SbMnSe2 [R-3m] by ML-HSE06 -> estimated band gap 0.0 eV